Machine-learning estimates (not first-principles results):

* hafnium tin bismuth oxide Hf2Sn7Bi12O29 (R-3): ML-r2SCAN+rVV10 estimated energy band gap 1.62 eV
* MgSi5 (P31m): ML-r²SCAN rigidity modulus 49 GPa
* GaN(110) [F-43m]/SrTiO3(100) [Pm-3m] interface: ML-r2SCAN+rVV10 with HSE06 band edges valence band offset (film relative to the substrate) 0.97 eV
* (101) Sn2SbSe surface (P4/mmm): ML-r2SCAN+rVV10 E_vac − EF 4.39 eV
* ordered GeTe0.5S0.5 (Pmc21): ML-r2SCAN and r2SCAN+rVV10 static relative permittivity 77
* gallium rubidium telluride GaRb2Te3 (P2/c): ML-r²SCAN ion-clamped dielectric constant (r²SCAN) 5.23
* In0.0625Al0.9375As0.6875P0.3125/Mg0.875Cd0.125S interface on a (001) GaAs substrate: ML-HSE06 + SOC (remark: this method failed a lab check) valence band offset (first layer relative to the second layer) 1.96 eV
* cesium indium phosphide Cs3In2P2 (Immm), (013) surface: ML-r2SCAN+rVV10 E_vac − EF 1.98 eV
* GeTe(100) [Fm-3m]/WO3(001) [P4/nmm] interface: ML-r2SCAN+rVV10 with HSE06 band edges valence band offset (film relative to the substrate) 2.40 eV
* In0.3125Al0.6875As0.375Sb0.625/CdSe on GaSb(001): ML-HSE06 + SOC (remark: this method failed a lab check) valence band offset (first layer relative to the second layer) 1.06 eV
* Im-3m Ta(110) on P63/mmc CuScO2(11-20): ML-r2SCAN+rVV10 (remark: this method failed a lab check) work of separation (WoS) 2.36 J/m^2
* potassium zinc iodide K2ZnI4 (Pnma): ML-r²SCAN (remark: without LO-TO splitting) maximum zone-center phonon frequency (no LO-TO splitting) 189 1/cm